Estimates for ideal, clean interfaces

Within ML-predicted r²SCAN+rVV10, Fm-3m Co (100)/C2/m TiO (20-1) is found to have a W_sep of 3.4 J/m². Within ML-predicted r²SCAN+rVV10, C2/m Sr2Ru3O10(100) on Pm-3m ThTe(110) is found to have a W_sep of 4.5 J/m². Pm-3m TmTl (110)/I-42d AgInS2 (101) was studied in ML-predicted r²SCAN+rVV10 (remark: this method failed a lab check: work of separation), where its W_sep equals 1.8 J/m². Au (001) deposited on Ti-terminated Ti2SC (0001) was studied in ML-predicted r²SCAN+rVV10 (remark: this method has passed no lab check, and failed one on pairs that react), where its W_sep equals 4.4 J/m².